the orthorhombic Sc3BiS (011) surface (Pnma) was studied in ML-r²SCAN+rVV10, where its work function Φ equals 3.4 eV.

C on N's site in Ca4ZrN4 (P-1) was studied in ML-r²SCAN with HSE06 band edges (remark: further charges may be stable), where its (0/-) CTL above the VBM equals 1.4 eV.

Interstitial O in VFeO4 (P-1) was studied in an ML model of the study of a defect (r²SCAN, against HSE06's band edges) (remark: further charges may be stable), where its energy of formation of the defect with the Fermi energy at the gap centre, in the growth limit that favours it equals 2.4 eV.

Within ML-r²SCAN, ThRu4P12 (Im-3) is found to have a static dielectric constant ε_0 of 39.

trigonal CrTiCl6 (P-31c) was studied in ML-r²SCAN+rVV10, where its bulk modulus B_0 equals 20 GPa.

Within ML-r²SCAN, Sb6RhTe (Cmcm) is found to have a shear modulus of elasticity of 31 GPa.

Within ML-r²SCAN, tetragonal Ni6SbSe2 (I4mm) is found to have a heat of formation of -0.2 eV per atom.

Within ML-r²SCAN with hybrid band edges, an InGaAs2 channel with an a-Tb0.6In0.4O1.5 dielectric (remark: a learned potential made the glass; this method failed a lab check; 4f levels left out) is found to have a conduction band discontinuity ΔE_c (positive if higher in the insulator) of 1.1 eV.

Within ML-r²SCAN+rVV10, the rhombohedral K4MgF6 (11-20) surface (R-3c) is found to have an E_vac − E_VBM of 6.5 eV.

Within ML-HSE, the orthorhombic B3GaO6 (010) surface (Iba2) (from the bulk band edges) is found to have an E_vac − E_VBM of 9.2 eV.

Within ML-r²SCAN, hexagonal Sr2Co2GeSn (P-6m2) is found to have a shear modulus of elasticity of 27 GPa.

amorphous SiO2–Al2O3–Nb2O5 (65.8 mol% SiO2, 22.8 mol% Al2O3, 11.4 mol% Nb2O5) was studied in ML-r²SCAN (remark: a learned potential made the glass), where its dielectric constant κ (static) equals 6.4.